Properties predicted by machine learning (not simulated directly).

zinc selenate (ZnSeO4) [P-1], (10-1) surface, from the bulk band edges by ML-r2SCAN => ionization potential 8.5 eV